Surrogate-model predictions

- monoclinic HfO2, F on O's site next to interstitial Co: ML-estimated HSE06 (remark: shallow levels aren't counted) +3/+2 level, VBM-referenced 2.48 eV
- 4H-SiC, single Ca atom replacing Si with Cd at a site normally held by C as its nearest neighbour: estimated HSE06 (remark: shallow levels aren't counted) thermodynamic charge transition level (+1/0) from the valence band 0.62 eV